ML-r2SCAN meta-GGA predicts that Y3PtGa5 (P-62m) has a formation energy of -0.92 eV/atom.